Properties predicted by machine learning for real and hypothetical materials

Hf2Mg11Al3Ga2Au4 (#166) by ML-r2SCAN → single-crystal elastic constant C12 50 GPa
MgZrPdAu (#216) by ML-r2SCAN → single-crystal elastic constant C12 114 GPa
LaNiCuAl5 (#5) by ML-r2SCAN → single-crystal elastic constant C12 60 GPa
PtSn5S4 (I4/mmm) by ML-r2SCAN+rVV10 → single-crystal elastic constant C12 73 GPa
Ba4Mg3Zn (Pmm2) by ML-r2SCAN → single-crystal elastic constant C12 9 GPa
La2PdThS5 (#36) by ML-r2SCAN → single-crystal elastic constant C12 52 GPa
Ga2Co8ReSb (Cmcm) by ML-r2SCAN → single-crystal elastic constant C12 115 GPa
La3Ru2FePd3 (#189) by ML-r2SCAN → single-crystal elastic constant C12 88 GPa
Cd15Sb (#187) by ML-r2SCAN → single-crystal elastic constant C12 46 GPa
SiTe3S22O (Ima2) by ML-r2SCAN+rVV10 and r2SCAN → single-crystal elastic constant C12 4 GPa
Sr2MnReO6 (#225) by ML-r2SCAN+U → single-crystal elastic constant C12 98 GPa
Ca5La2Mg3Cu10Au10 (#111) by ML-r2SCAN → single-crystal elastic constant C12 65 GPa